At the ML-r2SCAN+rVV10 level, Ga(010) on Zr-ended SrZrO3(010) (orthorhombic perovskite structure) (remark: this method failed a lab check) shows a Wad (capped at 2γ_metal) of 1.0 J/m2.